Machine-learning estimates, not calculations

crystal	functional	remark	ideal work of separation [J/m2]
magnesium heptaboride (010) (Imma) on scandium fluoride (110) (Pm3̄m)	ML-r²SCAN+rVV10	-	1.51
zirconium monotelluride (101̄0) (P6̄m2) on TiPtSn (100) (F4̄3m)	ML-r²SCAN+rVV10	this method failed a lab check: work of separation	1.16
yttrium disilicide (101̄1) (P6/mmm) on tantalum (110) (Im3̄m)	ML-r²SCAN+rVV10	-	3.76
silver subfluoride (101̄0) (P3̄m1) on calcium sulfide (100) (Fm3̄m)	ML-r²SCAN+rVV10	this method failed a lab check: work of separation	1.21
P-3m1 Ag2F(10-10) on P4/mmm NbRu(110)	ML-r²SCAN+rVV10	-	2.86
cerium (111)/tantalum pentoxide (110) interface	ML-r²SCAN+rVV10	this method failed a lab check: a work of adhesion's change between two substrates	2.37
tantalum iridium telluride (001) (Pmn2₁) on Nb₃Te (111) (Pm3̄n)	ML-r²SCAN+rVV10	-	1.67
iron palladium (101) (P4/mmm) on pentatungsten trisilicide (101) (I4/mcm)	ML-r²SCAN+rVV10	-	3.87
R-3m LiPb(10-11) on I4/mcm Ta2B(001)	ML-r²SCAN+rVV10	-	2.35
Na₂PtO₂ (001) (Immm) on molybdenum disulfide (0001) (R3m)	ML-r²SCAN+rVV10	-	0.5
Pt₂Ge₃ (201) (Pnma) on molybdenum (110) (Im3̄m)	ML-r²SCAN+rVV10	-	3.86
ditungsten carbide (010) (Pbcn) on tantalum nitride (100) (Fm3̄m)	ML-r²SCAN+rVV10	-	4.06